ScZn$_{4}$CuNiPdAu$_{4}$ [P$\bar{6}$m2] was studied in ML-DFT (r2SCAN), where its absorptive part ε$_{2}$ of the interband dielectric function averaged from 800 to 2500 nm equals 45.5. Within ML-DFT (r2SCAN), HfZr$_{4}$Al$_{4}$In$_{2}$Ag$_{6}$ [Pmmn] is found to have an absorptive part ε$_{2}$ of the interband dielectric function averaged from 800 to 2500 nm of 33.1. Y$_{8}$Sn$_{3}$RhTe$_{4}$ [R$\bar{3}$m] was studied in ML-r²SCAN+rVV10, where its absorptive part ε$_{2}$ of the interband dielectric function averaged from 800 to 2500 nm equals 15.1. Y$_{2}$Mg$_{7}$In$_{7}$Sn$_{3}$Pd$_{4}$ [Pm] was studied in ML-DFT (r2SCAN), where its absorptive part ε$_{2}$ of the interband dielectric function averaged from 800 to 2500 nm equals 44.1. Sc$_{2}$Pd$_{4}$IrAl [P4/mmm] was studied in ML-DFT (r2SCAN), where its absorptive part ε$_{2}$ of the interband dielectric function averaged from 800 to 2500 nm equals 42.3. CaPd$_{2}$Ga$_{3}$ [P6/mmm] was studied in ML-DFT (r2SCAN), where its absorptive part ε$_{2}$ of the interband dielectric function averaged from 800 to 2500 nm equals 36.5. Within ML-DFT (r2SCAN), Pr$_{6}$YGa [P4/mmm] is found to have an absorptive part ε$_{2}$ of the interband dielectric function averaged from 800 to 2500 nm of 52.5. Ba$_{6}$Ca$_{4}$Fe$_{5}$Ag$_{5}$N$_{5}$ [Pmm2] was studied in ML-DFT (r2SCAN), where its absorptive part ε$_{2}$ of the interband dielectric function averaged from 800 to 2500 nm equals 17.0. Within ML-DFT (r2SCAN), Sc$_{5}$Zn$_{3}$Ga$_{2}$Ni$_{2}$ [Pmm2] is found to have an absorptive part ε$_{2}$ of the interband dielectric function averaged from 800 to 2500 nm of 36.7. Within ML-DFT (r2SCAN), MgAuSn [F$\bar{4}$3m] is found to have an absorptive part ε$_{2}$ of the interband dielectric function averaged from 800 to 2500 nm of 14.9. Within ML-DFT (r2SCAN), TiV$_{2}$N$_{3}$ [C2/m] is found to have an absorptive part ε$_{2}$ of the interband dielectric function averaged from 800 to 2500 nm of 41.9. Hf$_{12}$FeBi$_{2}$Ir$_{9}$ [F222] was studied in ML-DFT (r2SCAN), where its absorptive part ε$_{2}$ of the interband dielectric function averaged from 800 to 2500 nm equals 36.7. Th$_{3}$Zr$_{2}$NbAl$_{3}$C$_{4}$N$_{4}$ [P6$_{3}$/mmc] was studied in ML-DFT (r2SCAN), where its absorptive part ε$_{2}$ of the interband dielectric function averaged from 800 to 2500 nm equals 20.0. Zn$_{2}$Ag$_{2}$Pt$_{3}$Au [Pmmm] was studied in ML-DFT (r2SCAN), where its absorptive part ε$_{2}$ of the interband dielectric function averaged from 800 to 2500 nm equals 26.6. TiB8W3 [P3m1] was studied in ML-DFT (r2SCAN), where its absorptive part ε$_{2}$ of the interband dielectric function averaged from 800 to 2500 nm equals 41.8. Zr$_{6}$PdIr [I4/mmm] was studied in ML-DFT (r2SCAN), where its absorptive part ε$_{2}$ of the interband dielectric function averaged from 800 to 2500 nm equals 54.0. La$_{2}$Pt$_{4}$Zn$_{3}$Sn [P$\bar{4}$m2] was studied in ML-DFT (r2SCAN), where its absorptive part ε$_{2}$ of the interband dielectric function averaged from 800 to 2500 nm equals 42.4. Within ML-DFT (r2SCAN), N$_{2}$PdIr [I$\bar{4}$m2] is found to have an absorptive part ε$_{2}$ of the interband dielectric function averaged from 800 to 2500 nm of 20.6. Within ML-DFT (r2SCAN), MoRuInPt [Pmmm] is found to have an absorptive part ε$_{2}$ of the interband dielectric function averaged from 800 to 2500 nm of 40.3. InMgNiGa [R3m] was studied in ML-DFT (r2SCAN), where its absorptive part ε$_{2}$ of the interband dielectric function averaged from 800 to 2500 nm equals 21.3. Within ML-DFT (r2SCAN), RhIrSi$_{2}$ [P2$_{1}$/m] is found to have an absorptive part ε$_{2}$ of the interband dielectric function averaged from 800 to 2500 nm of 8.3. Mg$_{2}$PtGa$_{3}$ [Cmcm] was studied in ML-DFT (r2SCAN), where its absorptive part ε$_{2}$ of the interband dielectric function averaged from 800 to 2500 nm equals 33.0. Bi$_{2}$Ga$_{3}$S$_{6}$ [P6$_{3}$/mcm] was studied in ML-r²SCAN+rVV10, where its absorptive part ε$_{2}$ of the interband dielectric function averaged from 800 to 2500 nm equals 3.6. Within ML-DFT (r2SCAN), Rh$_{5}$Si$_{3}$ [Fmmm] is found to have an absorptive part ε$_{2}$ of the interband dielectric function averaged from 800 to 2500 nm of 33.5. Within ML-DFT (r2SCAN), YAlSn$_{2}$ [I4/mmm] is found to have an absorptive part ε$_{2}$ of the interband dielectric function averaged from 800 to 2500 nm of 40.5. Within ML-DFT (r2SCAN), Mn$_{16}$BeZn$_{10}$Ga$_{2}$Ni$_{47}$ [Immm] is found to have an absorptive part ε$_{2}$ of the interband dielectric function averaged from 800 to 2500 nm of 39.8. Within ML-DFT (r2SCAN), Co$_{2}$FePtN [P4/mmm] is found to have an absorptive part ε$_{2}$ of the interband dielectric function averaged from 800 to 2500 nm of 32.4. Sr$_{3}$Mg$_{3}$Pd$_{2}$Pt [P$\bar{6}$2m] was studied in ML-DFT (r2SCAN), where its absorptive part ε$_{2}$ of the interband dielectric function averaged from 800 to 2500 nm equals 36.1. Y$_{4}$Ge$_{2}$BiS [P$\bar{6}$m2] was studied in ML-DFT (r2SCAN), where its absorptive part ε$_{2}$ of the interband dielectric function averaged from 800 to 2500 nm equals 11.5. Mg$_{8}$Ag$_{2}$Ru$_{3}$ [Cmmm] was studied in ML-DFT (r2SCAN), where its absorptive part ε$_{2}$ of the interband dielectric function averaged from 800 to 2500 nm equals 36.2. Mg$_{3}$Zr$_{2}$In$_{3}$ [Pmmm] was studied in ML-DFT (r2SCAN), where its absorptive part ε$_{2}$ of the interband dielectric function averaged from 800 to 2500 nm equals 18.5. Within ML-DFT (r2SCAN), YMg2Ru [Cmcm] is found to have an absorptive part ε$_{2}$ of the interband dielectric function averaged from 800 to 2500 nm of 33.2.